Neural-network predictions for materials that may not exist (not simulated directly)

Within ML-DFT-r2SCAN, glassy Zn₀.₅₈Ta₀.₂₆Zr₀.₁Ca₀.₀₆O₁.₄₉ (remark: a learned potential made the glass) is found to have a static k value of 17.1.